Crystal & Space group & Method & Ideal solar cell efficiency for a 0.5 μm thick absorber with direct absorption only [%] \\
\hline
orthorhombic Hg2STe2Zn & Cmc2_1, orthorhombic & ML-r²SCAN+rVV10 shifted to the HSE06 gap & 25.5 \\
LaTaV2Cr2S12 & C2/c & ML-r²SCAN+U shifted to the HSE06 gap & 29.6 \\